Machine-learning estimates, not calculations

C2/m NbTe2(20-1) on Cmcm ZrSi(001)
functional: ML-estimated r2SCAN+rVV10
work per unit area to separate the interface into two free surfaces: 1.13 J/m2